These calculated values have been blurred a little, so none is exact

## 4H-SiC (P63mc), Cl on C's site next to interstitial O
approximate DFT-HSE06 results
complex binding energy ((Cl_C-O_i)[+3] formed from Cl_C[+3] + O_i[0], energy released on pairing): 0.4 eV

## diamond cubic Si (Fd-3m), As substitutional next to a C interstitial
approximate DFT-HSE06 results
complex binding energy (neutral defects, energy released on pairing): 0.56 eV